Compound; Method; Remark; Work of separation per unit area [J/m^2]
SrGa2Te4(010) [Cccm] on AlN(10-10) [P63mc]; ML-r2SCAN+rVV10; this method failed a lab check; 0.72
SrGd2O4(001) [Pnma] on GeTe(11-20) [R3m]; ML-r2SCAN+rVV10; this method failed a lab check; 0.74
YCuS2(001) [Pnma] on BaO(100) [Fm-3m]; ML-r2SCAN+rVV10; this method failed a lab check; 0.62
Cu3Sn(100) [Pmmn] on Ru7B3(0001) [P63mc]; ML-r2SCAN+rVV10; this method failed a lab check; 3.76
La2SiO5(100) [P21/c] on Te(10-10) [P3121]; ML-r2SCAN+rVV10; this method failed a lab check; 0.43
HoAs(100) [Fm-3m] on BaMg2Sb2(0001) [P-3m1]; ML-r2SCAN+rVV10; this method failed a lab check; 0.93
Ac(111) [Fm-3m] on PtAl(110) [P213]; ML-r2SCAN+rVV10; this method failed a lab check; 2.90
Pd5B2(100) [C2/c] on NiO(100) [Fm-3m]; ML-r2SCAN+rVV10; this method failed a lab check; 1.84
Cr3C2(001) [Pnma] on SrSnO3(001) [Pnma], coincidence cell 2; ML-r2SCAN+rVV10; this method failed a lab check; 3.26
LaB6(111) [Pm-3m] on ZrSe2(0001) [P-3m1]; ML-r2SCAN+rVV10; this method failed a lab check; 0.53
BeSiN2(010) [Pna21] on VIr3(100) [Pm-3m]; ML-r2SCAN+rVV10; this method failed a lab check; 3.94
Pnma Bi2S3(100) on P-3m1 La2O2Se(0001); ML-r2SCAN+rVV10; this method failed a lab check; 0.45
BaSiO3(001) [P212121] on HfO2(100) [Pca21]; ML-r2SCAN+rVV10; this method failed a lab check; 1.25
Ca4Sb2O(001) [I4/mmm] on BaS3(100) [P-421m]; ML-r2SCAN+rVV10; this method failed a lab check; 0.69
NiTe2(0001) [P-3m1] on Mo2C(010) [Pbcn]; ML-r2SCAN+rVV10; this method failed a lab check; 2.21
SrHg(110) [Pm-3m] on As2Se3(010) [P21/c], coincidence cell 2; ML-r2SCAN+rVV10; this method failed a lab check; 1.35